A fitted model's guesses for real and hypothetical materials (not first-principles results).

K(110)/LiF(110) interface; ML-r2SCAN+rVV10 with HSE06 band edges; electron barrier height: 4.01 eV
Li₁₅MnFe₂PtN₄ (P3m1); ML-r2SCAN meta-GGA; plasma energy: 2.57 eV
amorphous Sb₀.₃₈Te₀.₅₄Se₀.₀₈; ML-r2SCAN+rVV10 (remark: a learned potential made the glass); density: 5.79 g/cm3
ordered SrHf₀.₅Zr₀.₅P₂ (P2/m); ML-r2SCAN meta-GGA; plasma energy: 1.67 eV